Estimates for ideal, clean interfaces

OsSi (110)/BaS3 (001) junction / ML-r²SCAN+rVV10 / interface separation energy: 1.7 J m-2